Task: estimate the ML-DFT (r2SCAN) result for LaGd3Cu10O10 in P-1.
Answer: predicted direct band gap 1.25 eV

Q: What does ML-DFT (r2SCAN) give for Ag1 Ca1 In1 Sn1 in I4̄m2?
A: The interband contribution to ε2 at 5 eV is 4.25.